Estimates for ideal, clean interfaces

crystal & method & remark & work of separation [J/m²] \\
\hline
Im-3m V(110) on C2/c SrGeO3(10-1) & ML-predicted r2SCAN+rVV10 & this method failed a lab check: work of separation & 2.41 \\
Co2FeAl(110) on a Ca(100) substrate & ML-predicted r2SCAN+rVV10 & - & 2.37 \\
Os(0001) bonded to Ti-terminated Ti3AlC2(0001) & ML-predicted r2SCAN+rVV10 & this method has passed no lab check, and failed one on pairs that react & 5.66 \\
YAg(110) on a VB(010) substrate & ML-predicted r2SCAN+rVV10 & - & 3.3 \\
P21/c MoO2(010) on P-6m2 MoP(0001) & ML-predicted r2SCAN+rVV10 & - & 3.64 \\
Al3Sc(111) bonded to Pt-terminated PtCoO2(0001) & ML-predicted r2SCAN+rVV10 & this method has passed no lab check, and failed one on pairs that react & 5.89 \\
P-43m Cu3TaS4(110) on Pm-3m SrTiO3(110) & ML-predicted r2SCAN+rVV10 & - & 0.88 \\
P63mc GaN(10-10) on P4/mbm KAlF4(001) & ML-predicted r2SCAN+rVV10 & - & 0.3 \\